NbCdFeSn2F12 (#1) by ML-r2SCAN+U -> compression modulus 21.7 GPa
Ti15TaO16S8 (P3m1) by ML-r2SCAN meta-GGA -> compression modulus 135 GPa